Estimated by a model fitted to DFT

Q: What does ML-r2SCAN give for Ca_Y + V_Y complex with charge -4 in rhombohedral YOF?
A: The long-range migration barrier is 2.9 eV.

Task: estimate the surrogate HSE06 result for a F atom occupying an O site paired with In replacing an Al atom in sapphire (Al2O3).
Answer: neutral-state association energy 1.25 eV

Task: estimate the estimated HSE06 result for the In_Ga-Ta_Ga complex in monoclinic Ga2O3 (remark: shallow levels aren't counted).
Answer: transition level above valence band (+1/0) 3.82 eV

Task: estimate the estimated HSE06 result for a Cl_i interstitial beside substitutional Se on the O sublattice in rhombohedral LaAlO3 (remark: shallow levels aren't counted).
Answer: energy of the +3/+1 transition above the valence band top 1.29 eV

Task: estimate the ML-HSE06 result for interstitial Co next to interstitial Co in wurtzite BeO in P63mc.
Answer: binding energy of the neutral pair 1.58 eV

Q: What does ML-predicted HSE06 give for the -1 state of P_Zn with a neighbouring V_Zn in wurtzite ZnO?
A: The hopping barrier for long-range diffusion is 2.48 eV.

Q: What does ML-estimated HSE06 give for Bi on the C site next to a Cl atom occupying a C site in 4H-SiC in P63mc (remark: shallow levels aren't counted)?
A: The 0/-1 charge-state transition energy above the VBM is 2.77 eV.

Q: What does ML-r2SCAN give for Fe migration by the interstitial mechanism in ZnTe in F-43m (zinc-blende, charge +2)?
A: The migration barrier is 0.59 eV.

Q: What does ML-estimated HSE06 give for a complex of a vacant Si site and interstitial H in low quartz (SiO2) (remark: shallow levels aren't counted)?
A: The thermodynamic charge transition level (+1/0) from the valence band is 2.2 eV.

Q: What does ML-HSE06 give for the 1NN complex of a single Zn atom replacing Ca with an extra N atom between lattice sites in α-CaF2?
A: The binding energy (attraction positive) for Zn_Ca(+1) + N_i(+2) → Zn_Ca–N_i(+3) is 0.72 eV.

Task: estimate the estimated HSE06 result for La substituting for Ga paired with an In vacancy in InGaZnO4 in P2/m (an ordered alloy).
Answer: binding energy with pair and constituents neutral 0.96 eV

Q: What does surrogate HSE06 give for the nearest-neighbour configuration of one Zr atom in place of a host Cd atom and a vacancy on the Te sublattice in zinc-blende CdTe in F-43m?
A: The binding energy for E_F pinned at the conduction band's bottom is 0.56 eV.

Task: estimate the ML-estimated HSE06 result for the 1NN complex of one Ca atom in place of a host Zr atom with a vacant Zr site in Hf0.5Zr0.5O2 in hafnia's polar orthorhombic form, with Hf and Zr in alternate (001) planes.
Answer: pair binding energy at total charge 0 1.37 eV

Task: estimate the ML-predicted HSE06 result for a nearest-neighbor pair of a vacant O site and substitutional Li on the Hf sublattice in polar orthorhombic HfO2.
Answer: binding energy of the -3 complex 0.23 eV

Task: estimate the ML-estimated HSE06 result for a sulfur atom occupying a nitrogen site next to strontium on the gallium site in wurtzite GaN.
Answer: binding energy of the pair in charge state 0 0.39 eV

Q: What does ML-HSE06 give for the Ca_In-Cr_i complex in cubic In2O3?
A: The energy released by the reaction Ca_In(0) + Cr_i(+3) → Ca_In–Cr_i(+3) is 1.14 eV.

Q: What does estimated HSE06 give for a complex of the I_Sb substitutional defect and one Ti atom in place of a host Ga atom at nearest-neighbour separation in zinc-blende GaSb?
A: The binding energy (positive if they attract) (Fermi level at mid-gap) is -0.12 eV.

Q: What does estimated HSE06 give for Si-site Fe with an adjacent Si vacancy with charge +2 in silicon?
A: The hopping barrier for long-range diffusion is 1.48 eV.

Q: What does estimated HSE06 give for C substituting for Sn next to substitutional Nb on the Sn sublattice in rutile SnO2?
A: The neutral-state association energy is 0.52 eV.

Task: estimate the ML-predicted r2SCAN result for vacancy-mediated Ag_Si (V_Si partner) in TiSi2 (C54).
Answer: energy barrier for diffusion (excluding formation) 1.3 eV

Task: estimate the surrogate HSE06 result for Hf_C–V_C pair with charge -1 in C (diamond-cubic).
Answer: migration barrier 8 eV

Q: What does surrogate HSE06 give for the nearest-neighbour pair of Ni at an interstitial site and Ba occupying one W site in bulk 2H-WSe2?
A: The binding energy evaluated at the valence band's top is 0.31 eV.

Q: What does surrogate HSE06 give for a complex of Al on the Si site and interstitial O in beta-Si3N4 in P63/m?
A: The binding energy (Fermi level at the valence band's top) is 0.81 eV.

Task: estimate the estimated HSE06 result for a nearest-neighbor pair of a Li interstitial and Li in place of one In atom in zinc-blende InP.
Answer: binding energy in the neutral charge state 1.87 eV

Q: What does surrogate HSE06 give for the Ga_O-Cl_i complex in monoclinic ZrO2 (remark: shallow levels aren't counted)?
A: The ε(+6/+5) − E_V is 1.64 eV.

Q: What does estimated HSE06 give for a Mn_Al substitution next to a Sc_Al substitution in wurtzite AlN?
A: The pair binding energy for a Fermi level at the valence band's top is 0.04 eV.

Task: estimate the estimated HSE06 result for the N_S-Y_Mo complex in 2H-MoS2.
Answer: fixed-charge binding energy (q = 0) 0.78 eV

Task: estimate the ML-r2SCAN result for the interstitial Ca atom with charge +2 in WS2 in P63/mmc (bulk 2H).
Answer: long-range migration barrier 1.47 eV

Q: What does ML-r2SCAN give for Ge on B moving with a neighbouring V_B in the -1 charge state in BAs (zinc-blende)?
A: The migration barrier is 3.28 eV.

Task: estimate the ML-estimated HSE06 result for Hf at a site normally held by Ge with one S atom in place of a host O atom as its nearest neighbour in argutite (GeO2).
Answer: binding energy (positive if they attract) (between neutral defects) -0.27 eV

Task: estimate the ML-HSE06 result for the first-neighbour pair formed by substitutional B on the Sn site and Li on the Sn sublattice in tetragonal SnO.
Answer: binding energy (positive if they attract) (B_Sn(+1) + Li_Sn(-1) → B_Sn–Li_Sn(0)) 0.52 eV

Task: estimate the estimated HSE06 result for a Mg atom occupying a La site beside a Cl atom occupying an O site in hexagonal La2O3.
Answer: binding energy of the pair in charge state 0 1.07 eV